- triclinic Li<sub>3</sub>NbSb<sub>2</sub>Au<sub>2</sub>S<sub>10</sub> (P-1, #2): ML-r2SCAN+rVV10 predicted band gap E<sub>g</sub> 1.04 eV
- Pm-3m LaZn(110) on Fm-3m K2PtCl6(111): ML-r2SCAN+rVV10 with HSE06 band edges (remark: this method failed a lab check) E<sub>c</sub> − E<sub>F</sub> at the interface 0.32 eV
- orthorhombic Sr<sub>5</sub>Si<sub>2</sub>As<sub>6</sub> (Pbam, #55), migration of the strontium vacancy, ion charge: 2, path: the easiest: ML-r2SCAN+rVV10 on a learned potential's paths barrier height for migration 0.71 eV
- orthorhombic TiO<sub>5</sub>Ag<sub>4</sub> (Cmmm, #65): ML-DFT-r2SCAN compression modulus 116 GPa
- Cu<sub>2</sub>HgSiS<sub>4</sub>(110) [Pmn2<sub>1</sub>] covered by AlInN<sub>2</sub>(010) [Pmc2<sub>1</sub>] [wurtzite (10-10)]: ML-r2SCAN+rVV10 (remark: this method failed a lab check) work of separation W<sub>sep</sub> 0.96 J/m2
- PbEr2Se4 (Pnma), at 300 K: ML-DFT-r2SCAN lattice thermal conductivity without isotope scattering 0.65 W/mK
- monoclinic Ca<sub>8</sub>Mg<sub>15</sub>SiO<sub>24</sub>(O<sub>2</sub>)<sub>8</sub> (Cm, #8): ML-r2SCAN+U compression modulus 112 GPa
- triclinic Li<sub>3</sub>Tb<sub>2</sub>Ag<sub>3</sub>H<sub>2</sub>S<sub>16</sub> (P1, #1): ML-DFT-r2SCAN effective hole mass 2.02 m_e
- Mg3FeInN4 (Pna2_1), neutral N vacancy (V(N)), N-rich: ML-DFT-r2SCAN defect formation energy 2.00 eV
- CrO<sub>2</sub>(100) [P4<sub>2</sub>/mnm] covered by Si<sub>3</sub>N<sub>4</sub>(0001) [P6<sub>3</sub>/m]: ML-r2SCAN+rVV10 (remark: this method failed a lab check) work of separation W<sub>sep</sub> 2.82 J/m2
- 1L WSSe (S side down) in contact with HfTe<sub>2</sub>: ML-r2SCAN+rVV10 work of separation without relaxation 0.26 J/m2
- bilayer Al2Si4O11: ML-r2SCAN+rVV10 (remark: this method failed a lab check) ideal work of separation 0.239 J/m2